Estimated by a model fitted to DFT

| Formula | Symmetry | Case | Functional | Remark | Result |
|---|---|---|---|---|---|
| 4H-SiC | - | first-neighbour pair formed by a single Lu atom replacing Si and Si occupying one C site | estimated HSE06 | shallow levels aren't counted | E(+1/0) − E_VBM 1.09 eV |
| alpha-quartz SiO2 | - | complex of B substituting for Si and an extra, interstitial O atom | estimated HSE06 | - | fixed-charge binding energy for B_Si(-1) + O_i(0) → B_Si–O_i(-1) 0.64 eV |
| monoclinic ZrO2 | P21/c | W-on-Zr substitution and substitutional Ba on the Zr site on neighbouring sites | ML-predicted HSE06 | - | complex binding energy, Ba_Zr(0) + W_Zr(+2) → Ba_Zr–W_Zr(+2) 0.26 eV |
| zinc-blende GaAs | - | Ga on As's site next to Hf on Ga's site | ML-estimated HSE06 | shallow levels aren't counted | thermodynamic charge transition level (0/-1) from the valence band 0.42 eV |
| bixbyite Sc2O3 | - | mobile interstitial Co with charge +2 | ML-estimated r2SCAN | - | rate-limiting migration barrier 1.37 eV |
| wurtzite GaN | P63mc | B_Ga-Mo_Ga complex | ML-estimated HSE06 | - | binding energy (positive if they attract) (B_Ga(0) + Mo_Ga(+3) → B_Ga–Mo_Ga(+3)) 0.25 eV |
| bixbyite In2O3 | - | Hf occupying one In site immediately neighbouring interstitial Cr | surrogate HSE06 | - | energy gain upon Hf_In(+1) + Cr_i(+1) → Hf_In–Cr_i(+2) -0.37 eV |
| 2H-AlN | - | As substituting for N and interstitial Co on neighbouring sites | estimated HSE06 | - | binding energy (attraction positive) for As_N(0) + Co_i(0) → As_N–Co_i(0) 0.48 eV |
| monoclinic HfO2 | P21/c | Se in place of one O atom paired with an extra, interstitial Cu atom | ML-estimated HSE06 | - | complex binding energy, Se_O(+2) + Cu_i(+2) → Se_O–Cu_i(+4) -0.52 eV |
| h-BN | - | I on the N sublattice adjacent to Mg substituting for B | ML-HSE06 | - | fixed-charge binding energy (q = +1) 3.52 eV |
| diamond | - | P-on-C substitution as a nearest neighbour of the H interstitial | ML-estimated HSE06 | shallow levels aren't counted | thermodynamic +2/+1 level above the valence band 0.53 eV |
| anatase TiO2 | - | interstitial Cu with substitutional W on the Ti site as its nearest neighbour | surrogate HSE06 | shallow levels aren't counted | energy of the +2/+1 transition below the conduction band bottom 0.25 eV |
| Hf0.5Zr0.5O2 in hafnia's polar orthorhombic form, with Hf and Zr in alternate (001) planes | - | phosphorus in place of one zirconium atom paired with substitutional strontium on the hafnium sublattice | ML-estimated HSE06 | - | fixed-charge binding energy (q = -1) 1.08 eV |
| sphalerite-type CdTe | - | one N atom in an interstitial position paired with one Ca atom in place of a host Cd atom at nearest-neighbour distance | estimated HSE06 | - | binding energy at E_F = mid-gap 0.29 eV |
| α-Al2O3 | R-3c | nitrogen replacing an oxygen atom next to interstitial fluorine | ML-HSE06 | - | binding energy (positive if they attract) (between neutral defects) 1.53 eV |
| bixbyite Y2O3 | - | one Ta atom in place of a host Y atom adjacent to the H interstitial | estimated HSE06 | shallow levels aren't counted | transition level below conduction band (-1/-2) 0.08 eV |